Within ML-r²SCAN+rVV10, amorphous (ZnO)0.654(In2O3)0.13(Ga2O3)0.105(SiO2)0.111 (remark: a learned potential made the glass) is found to have a mean bond length of 1.982 Å.
amorphous Sc2O3-doped SiO2 (13 mol% Sc2O3) was studied in ML-r²SCAN+rVV10 (remark: a learned potential made the glass), where its mean bond length equals 1.743 Å.
Within ML-r²SCAN+rVV10, amorphous (Ga2O3)0.667(ZnO)0.333 (remark: a learned potential made the glass) is found to have a mean bond length of 1.904 Å.
Within ML-r²SCAN+rVV10, amorphous Ni24Si41P35 (at.%, ρ = 2.136 g/cm³) (remark: a learned potential made the glass) is found to have a mean bond length of 2.239 Å.
Within ML-r²SCAN+rVV10, amorphous (SnO2)0.512(Ga2O3)0.22(SiO2)0.268 (remark: a learned potential made the glass) is found to have a mean bond length of 1.930 Å.
Within ML-r²SCAN+rVV10, amorphous In2O3–Ga2O3–SnO2 (68.5 mol% In2O3, 11.7 mol% Ga2O3, 19.8 mol% SnO2) (remark: a learned potential made the glass) is found to have a mean bond length of 2.121 Å.
amorphous Sb7In4Se84Te5 was studied in ML-r²SCAN+rVV10 (remark: a learned potential made the glass), where its mean bond length equals 2.489 Å.
amorphous Ca52Sc48 (at.%) was studied in ML-DFT (r2SCAN) (remark: a learned potential made the glass), where its mean bond length equals 3.516 Å.
amorphous Hf78Zr10Lu6Al6 oxide was studied in ML-r²SCAN+rVV10 (remark: a learned potential made the glass), where its mean bond length equals 2.104 Å.
amorphous Ga38Te62 (at.%) was studied in ML-r²SCAN+rVV10 (remark: a learned potential made the glass), where its mean bond length equals 2.670 Å.
amorphous Ge74Cr26 oxide was studied in ML-r²SCAN+rVV10 (remark: a learned potential made the glass), where its mean bond length equals 1.787 Å.
amorphous Te0.37Hf0.28Si0.21Sc0.14O0.77N0.77 was studied in ML-r²SCAN+rVV10 (remark: a learned potential made the glass), where its mean bond length equals 2.065 Å.
Within ML-r²SCAN+rVV10, amorphous Ag44As40Si16 oxide (remark: a learned potential made the glass) is found to have a mean bond length of 2.122 Å.
Within ML-r²SCAN+rVV10, amorphous Ge52Sb29Te19 (at.%) (remark: a learned potential made the glass) is found to have a mean bond length of 2.650 Å.
amorphous Si47Mo24Al19B10 oxide was studied in ML-r²SCAN+rVV10 (remark: a learned potential made the glass), where its mean bond length equals 1.707 Å.
amorphous Co57Cu12C22H9 (at.%, ρ = 2.337 g/cm³) was studied in ML-r²SCAN+rVV10 (remark: a learned potential made the glass), where its mean bond length equals 2.124 Å.
amorphous Sn45Zn39Ga16 oxide was studied in ML-r²SCAN+rVV10 (remark: a learned potential made the glass), where its mean bond length equals 2.019 Å.
Within ML-r²SCAN+rVV10, amorphous Fe oxynitride with 18% N (remark: a learned potential made the glass) is found to have a mean bond length of 2.082 Å.
Within ML-r²SCAN+rVV10, amorphous (Al2O3)0.346(HfO2)0.462(Ta2O5)0.115(Sc2O3)0.077 (remark: a learned potential made the glass) is found to have a mean bond length of 1.975 Å.
amorphous Ti84Ge7As9 (at.%) was studied in ML-r²SCAN+rVV10 (remark: a learned potential made the glass), where its mean bond length equals 2.835 Å.
amorphous Ti81Ta13Si6 (at.%) was studied in ML-DFT (r2SCAN) (remark: a learned potential made the glass), where its mean bond length equals 2.881 Å.
Within ML-DFT (r2SCAN), amorphous W58Nb9B33 (at.%) (remark: a learned potential made the glass) is found to have a mean bond length of 2.653 Å.
Within ML-r²SCAN+rVV10, amorphous (Bi2O3)0.58(Ta2O5)0.42 (remark: a learned potential made the glass) is found to have a mean bond length of 2.172 Å.
Within ML-r²SCAN+rVV10, amorphous Si48B32N20 (ρ = 2.607 g/cm³) (remark: a learned potential made the glass) is found to have a mean bond length of 1.958 Å.
Within ML-r²SCAN+rVV10, amorphous Zn30Al27P26Si17 oxide (remark: a learned potential made the glass) is found to have a mean bond length of 1.761 Å.
Within ML-r²SCAN+rVV10, amorphous (HfO2)0.838(TiO2)0.115(Sc2O3)0.047 (remark: a learned potential made the glass) is found to have a mean bond length of 2.091 Å.
amorphous Fe53Y21Co14In12 (at.%) was studied in ML-DFT (r2SCAN) (remark: a learned potential made the glass), where its mean bond length equals 2.833 Å.
amorphous Zr70H30 (ρ = 2.516 g/cm³) was studied in ML-r²SCAN+rVV10 (remark: a learned potential made the glass), where its mean bond length equals 2.566 Å.
Within ML-r²SCAN+rVV10, amorphous (HfO2)0.701(La2O3)0.169(Bi2O3)0.13 (remark: a learned potential made the glass) is found to have a mean bond length of 2.254 Å.
Within ML-r²SCAN+rVV10, amorphous Cu90Bi10 oxide (remark: a learned potential made the glass) is found to have a mean bond length of 2.140 Å.
amorphous Al0.66Si0.28Hf0.06O0.668N0.668 was studied in ML-r²SCAN+rVV10 (remark: a learned potential made the glass), where its mean bond length equals 1.838 Å.
amorphous Zr47Al25Cu17Ta11 (at.%) was studied in ML-DFT (r2SCAN) (remark: a learned potential made the glass), where its mean bond length equals 3.006 Å.